Machine-learning estimates, not calculations

tetragonal SmSF(001) with an orthorhombic PdSi(011) overlayer / ML-predicted r²SCAN+rVV10 (remark: this method failed a lab check: work of separation) / interfacial work of separation: 0.94 J m-2
PtSi(011) (MnP structure)–La(111) interface / ML-predicted r²SCAN+rVV10 (remark: this method has passed no lab check, and failed one on pairs that react) / interfacial work of separation: 3.15 J m-2
orthorhombic MgSiN2(010) with a Ruddlesden-Popper Ca3Ti2O7(110) overlayer / ML-predicted r²SCAN+rVV10 / interfacial work of separation: 2.09 J m-2
P2/c YTaO4(001) on P21/c TaON(100) / ML-predicted r²SCAN+rVV10 / interfacial work of separation: 2.65 J m-2
P63/mmc Tb(0001) on P6/mmm BaAg5(11-21) / ML-predicted r²SCAN+rVV10 / interfacial work of separation: 2.18 J m-2
antifluorite K2S(111) with an orthorhombic ZnSiN2(100) overlayer / ML-predicted r²SCAN+rVV10 / interfacial work of separation: 0.52 J m-2
I4/mcm W2B(101) on Pnnm Zr2Se(100) / ML-predicted r²SCAN+rVV10 / interfacial work of separation: 3.15 J m-2
P6/mmm ThIr5(11-21) on P63/mmc Pt2B(0001) / ML-predicted r²SCAN+rVV10 / interfacial work of separation: 3.87 J m-2
orthorhombic RuGa2(010) with a delafossite PtCoO2(0001) overlayer / ML-predicted r²SCAN+rVV10 (remark: this method failed a lab check: work of separation) / interfacial work of separation: 5.02 J m-2
rock-salt PaN(100) with a WC-type MoP(10-10) overlayer / ML-predicted r²SCAN+rVV10 / interfacial work of separation: 2.95 J m-2
rhombohedral KTbS2(10-14) with a rhombohedral NaHF2(01-12) overlayer / ML-predicted r²SCAN+rVV10 / interfacial work of separation: 0.37 J m-2
cubic SrZrO3(100) with a cubic CuI(110) overlayer / ML-predicted r²SCAN+rVV10 / interfacial work of separation: 0.62 J m-2